Machine-learning estimates for possibly hypothetical materials.

ML-r²SCAN+rVV10 run on Mg4HgSe5 in R3m finished: mean κ_lat at 300 K with no phonon–isotope scattering (r2SCAN phonon BTE) = 3.7 W m-1 K-1
ML-r²SCAN+rVV10 run on BiCs4SbBr12 in I4_1/amd, at 300 kelvin finished: phonon thermal conductivity of the isotopically pure crystal = 0.294 W m-1 K-1
ML-r²SCAN+rVV10 run on ordered Sr6MoSe7.5S1.5 in Pm, at 300 kelvin finished: phonon thermal conductivity of the isotopically pure crystal = 0.87 W m-1 K-1
ML-r²SCAN run on BiIr2Nb2Sb in I-42d, at 300 kelvin finished: phonon thermal conductivity of the isotopically pure crystal = 14.4 W m-1 K-1
ML-r²SCAN run on In4Si3O12 in Pmma finished: mean κ_lat at 300 K with no phonon–isotope scattering (r2SCAN phonon BTE) = 6.3 W m-1 K-1
ML-r²SCAN run on HfPbGe4O12 in C2/m, at 300 kelvin finished: phonon thermal conductivity of the isotopically pure crystal = 13.9 W m-1 K-1
ML-r²SCAN run on GaCdAsS in R3m finished: mean κ_lat at 300 K with no phonon–isotope scattering (r2SCAN phonon BTE) = 15.1 W m-1 K-1
ML-r²SCAN run on Sc2YN3 in Immm, at 300 kelvin finished: phonon thermal conductivity of the isotopically pure crystal = 10.6 W m-1 K-1
ML-r²SCAN+rVV10 run on C2N2 in Pbca finished: mean κ_lat at 300 K with no phonon–isotope scattering (r2SCAN phonon BTE) = 5.2 W m-1 K-1
ML-r²SCAN+U run on CuSn2O6 in P4_2/mnm, at 300 kelvin finished: phonon thermal conductivity of the isotopically pure crystal = 17.0 W m-1 K-1
ML-r²SCAN+rVV10 run on GaAlAsP in R3m finished: mean κ_lat at 300 K with no phonon–isotope scattering (r2SCAN phonon BTE) = 50 W m-1 K-1
ML-r²SCAN run on BeGeN2 in I-42d, temperature: 300 finished: mean κ_lat at 300 K with no phonon–isotope scattering (r2SCAN phonon BTE) = 100 W m-1 K-1
ML-r²SCAN run on BaCd4S5 in I4/m finished: mean κ_lat at 300 K with no phonon–isotope scattering (r2SCAN phonon BTE) = 1.14 W m-1 K-1
ML-r²SCAN+U run on Mo4Zn3V2Ra6O25 in P2_1/m, at 300 kelvin finished: phonon thermal conductivity of the isotopically pure crystal = 1.21 W m-1 K-1
ML-r²SCAN+rVV10 run on MgCuAgSiTe4 in I-4, at 300 kelvin finished: phonon thermal conductivity of the isotopically pure crystal = 2.23 W m-1 K-1
ML-r²SCAN run on Ta2MgN3O12 in R3, temperature: 300 finished: mean κ_lat at 300 K with no phonon–isotope scattering (r2SCAN phonon BTE) = 1.49 W m-1 K-1
ML-r²SCAN+rVV10 run on HgAg3K3Cl8 in R-3m, at 300 kelvin finished: phonon thermal conductivity of the isotopically pure crystal = 0.52 W m-1 K-1
ML-r²SCAN run on K2Cd3SiP4 in C222 finished: mean κ_lat at 300 K with no phonon–isotope scattering (r2SCAN phonon BTE) = 1.00 W m-1 K-1
ML-r²SCAN run on CaGaF5 in P212121, at 300 K finished: phonon thermal conductivity of the isotopically pure crystal = 1.78 W m-1 K-1
ML-r²SCAN run on NdOBr in P4/nmm, at 300 kelvin finished: phonon thermal conductivity of the isotopically pure crystal = 6.0 W m-1 K-1
ML-r²SCAN run on GaSr3N3 in P6_3/m finished: mean κ_lat at 300 K with no phonon–isotope scattering (r2SCAN phonon BTE) = 5.3 W m-1 K-1
ML-r²SCAN+rVV10 run on CdYRbTe3 in Cmcm finished: mean κ_lat at 300 K with no phonon–isotope scattering (r2SCAN phonon BTE) = 1.03 W m-1 K-1
ML-r²SCAN+U run on Co3(PO4)2 in P21/c, at 300 K finished: phonon thermal conductivity of the isotopically pure crystal = 4.4 W m-1 K-1
ML-r²SCAN+rVV10 run on NbBiO4 in P2_1 finished: mean κ_lat at 300 K with no phonon–isotope scattering (r2SCAN phonon BTE) = 1.93 W m-1 K-1